Formula  Space group  Theory  Heat of formation [eV/atom]
Li2GaAlO4  R-3m  ML-HSEsol  -2.51
ReSe3W  P-1  ML-r2SCAN+rVV10  -0.37
BaBi7O24Ti6  P1  ML-r2SCAN meta-GGA  -2.37
Fe2Mg3MnO6  Pna21  ML-r2SCAN+U  -2.32
LaNi10Pd  Pmmm  ML-r2SCAN meta-GGA  -0.09
Ag2SiTe3  Pnnm  ML-HSE06 hybrid DFT  -0.12
Au4Ni3  I4/mmm  ML-r2SCAN+D4  0.08
CuHgO2  P1  ML-r2SCAN+U  -0.58
CsInAs4  C2  ML-r2SCAN+rVV10  -0.37
AuPb12S13V2  R3  ML-r2SCAN meta-GGA  -0.62
Hf2NiV2  P4/mbm  ML-r2SCAN meta-GGA  -0.08
ZnGa2CuAg  C2/c  ML-r2SCAN meta-GGA  0.03